Task: estimate the ML-r2SCAN+rVV10 result for rhombohedral CdGeSe2 (R-3m) (remark: without LO-TO splitting).
Answer: ω_max(Γ) 179 cm^-1

Q: What does ML-DFT (r2SCAN) give for tetragonal Hg3V (I4/mmm) (remark: without LO-TO splitting)?
A: The ω_max(Γ) is 172 cm^-1.

Q: What does ML-DFT (r2SCAN) give for triclinic Ti3MgTb2Ca2O12 (P1) (remark: without LO-TO splitting)?
A: The ω_max(Γ) is 800 cm^-1.

Task: estimate the ML-r2SCAN+rVV10 result for K3Th4Sc2In3S12 (P-1) (remark: without LO-TO splitting).
Answer: ω_max(Γ) 312 cm^-1

Task: estimate the ML-DFT (r2SCAN) result for Ca2ZnAsN (P21/m) (remark: without LO-TO splitting).
Answer: ω_max(Γ) 625 cm^-1

Q: What does ML-r2SCAN+rVV10 give for orthorhombic C2O3 (P212121) (remark: without LO-TO splitting)?
A: The ω_max(Γ) is 2017 cm^-1.

Task: estimate the ML-r2SCAN+U result for monoclinic BaMo2Se14Ta3 (Cc) (remark: without LO-TO splitting).
Answer: ω_max(Γ) 328 cm^-1

Task: estimate the ML-DFT (r2SCAN) result for monoclinic Bi4LuSmCl2O8 (C2/c) (remark: without LO-TO splitting).
Answer: ω_max(Γ) 600 cm^-1

Q: What does ML-DFT (r2SCAN) give for tetragonal La9Te3MoC4 (P4/nbm) (remark: without LO-TO splitting)?
A: The ω_max(Γ) is 559 cm^-1.

Q: What does ML-r2SCAN+rVV10 give for Ba2Zn3Hg4Te9 (Pnma) (remark: without LO-TO splitting)?
A: The ω_max(Γ) is 207 cm^-1.

Task: estimate the ML-r2SCAN+rVV10 result for Rb2VF6 (Immm) (remark: without LO-TO splitting).
Answer: ω_max(Γ) 637 cm^-1

Q: What does ML-DFT (r2SCAN) give for monoclinic GeMgTe (P21/c) (remark: without LO-TO splitting)?
A: The ω_max(Γ) is 301 cm^-1.

Task: estimate the ML-r2SCAN+rVV10 result for monoclinic Sr16Se12S3O (C2/m) (remark: without LO-TO splitting).
Answer: ω_max(Γ) 267 cm^-1

Q: What does ML-r2SCAN+rVV10 give for CsB4O6 (R-3c) (remark: without LO-TO splitting)?
A: The ω_max(Γ) is 1573 cm^-1.

Task: estimate the ML-r2SCAN+rVV10 result for Ca3BeO4 (Cm) (remark: without LO-TO splitting).
Answer: ω_max(Γ) 725 cm^-1

Q: What does ML-r2SCAN+U give for rhombohedral V2Mg2SrO8 (R-3) (remark: without LO-TO splitting)?
A: The ω_max(Γ) is 936 cm^-1.

Task: estimate the ML-DFT (r2SCAN) result for tetragonal Rb2FrSiF7 (P4/mbm) (remark: without LO-TO splitting).
Answer: ω_max(Γ) 741 cm^-1

Q: What does ML-r2SCAN+U give for monoclinic Ta3FeBi2O12 (Pc) (remark: without LO-TO splitting)?
A: The ω_max(Γ) is 903 cm^-1.

Task: estimate the ML-DFT (r2SCAN) result for FePSe (P21/c) (remark: without LO-TO splitting).
Answer: ω_max(Γ) 424 cm^-1

Q: What does ML-hybrid DFT (HSE06) give for monoclinic ZnSr2O3 (C2/c) (remark: without LO-TO splitting)?
A: The ω_max(Γ) is 661 cm^-1.

Q: What does ML-DFT (r2SCAN) give for rhombohedral Sn2Pd6Ge (R-3m) (remark: without LO-TO splitting)?
A: The ω_max(Γ) is 229 cm^-1.

Q: What does ML-DFT (r2SCAN) give for orthorhombic HfLu2GeO8 (C2221) (remark: without LO-TO splitting)?
A: The ω_max(Γ) is 868 cm^-1.

Q: What does ML-r2SCAN+U give for monoclinic C6H8O5 (P2/c) (remark: without LO-TO splitting)?
A: The ω_max(Γ) is 3298 cm^-1.

Q: What does ML-DFT (r2SCAN) give for orthorhombic CoMn9Ge4 (I222) (remark: without LO-TO splitting)?
A: The ω_max(Γ) is 287 cm^-1.